Machine-learned estimates follow: all values approximate what the named method would give, and none is a calculation or measurement. Some random noise has been added.

The interstitial detachment energy (cost of moving the added interstitial far from the cluster, all species neutral) for interstitial N bound to a vacancy with three Sn on neighbouring lattice sites in silicon, according to estimated HSE06, is about 3.1 eV.
Modelling W at an interstitial site located at the Ge(001)/amorphous La2O3 boundary (remark: an idealized interface; a learned potential made the glass) with estimated r2SCAN, one finds that the bulk-to-interface transfer energy (dopant energy at the best interface site minus that in the semiconductor) is about -3.52 eV.
For LaAlO3(10-10) (rhombohedral perovskite structure) coated with Rh(111), with N at 1/3 monolayer coverage at the boundary (remark: not checked against measurements), the relaxed separation work (lower of the values for leaving the impurity on the film or on the substrate) at the estimated r2SCAN level of theory is 0.5 J/m2.
What does estimated HSE06 give for the complex binding energy (sum of the two neutral formation energies minus that of the neutral pair) of a single Cr atom replacing Zn next to substitutional Se on the O site in wurtzite ZnO? about 0.3 eV.
The work of separation (relaxed separated slabs minus the joined interface, per unit area, with the impurity on its preferred side) obtained with estimated r2SCAN for the CuZn(110)/molybdenum disilicide-type WSi2(001) stack with O at a coverage of 0.70 ML between the layers (remark: not checked against measurements) is 1.01 J/m2.
Our estimated HSE06 estimate of the binding energy (separated minus paired, all defects neutral) for the Ru_i defect directly beside an extra Li atom between lattice sites in germanium is 1.5 eV.
For CoSi2 on Ge(001) with substitutional Zn at the interface (remark: an idealized interface), estimated r2SCAN gives the bulk-to-interface segregation energy as -0.83 eV.
For the Zn interstitial at the interface of Ti2Pd on Ge(110) (remark: an idealized interface), the solute segregation energy (energy with the dopant at its preferred interface site less that with it in the semiconductor) expected from estimated r2SCAN is about -2.3 eV.
For reference, the estimated HSE06 incremental interstitial binding energy for a single F interstitial held at a cluster of three C substituted next to a vacancy in germanium (remark: all defects neutral) is 2.1 eV.
For the interfacial dopant segregation energy for an interstitial H atom at the Gd3Si5 (AlB2 type with ordered vacancies)/Si(110) interface (remark: an idealized interface), the estimated r2SCAN value is -1.19 eV.
Density functional theory with estimated HSE06 puts the pairwise binding energy for Li occupying one Ge site and a single Sc interstitial in adjacent positions in the SiGe lattice (remark: all defects neutral) at about 3.07 eV.
Question: For the nearest-neighbour pair of one Cd atom in place of a host Si atom and substitutional W on the Si site in Si (Fd-3m), what is the binding energy (energy released when two neutral defects form a neutral pair) in estimated HSE06? Answer: 0.1 eV.
If you need the segregation energy for TaNi2 on Si(111) with substitutional Al on the Si site at the interface (remark: an idealized interface), estimated r2SCAN gives about -1.71 eV.
When an interstitial S atom trapped by a dopant-vacancy complex of composition C4V in Si is treated with estimated HSE06, the interstitial detachment energy (cost of moving the added interstitial far from the cluster, all species neutral) is 2.6 eV.
Result for Sb occupying one O site directly beside an interstitial Al atom in Al2O3 (C2/m), estimated HSE06 level, neutral complex binding energy: 3.47 eV.
If you need the interfacial segregation energy (energy at the preferred interface site, taking the semiconductor interior as zero) for the Zr interstitial at the plane of contact between BeAu (relaxed from COD 1510595) and Si(001) (remark: an idealized interface), estimated r2SCAN gives -3.0 eV.
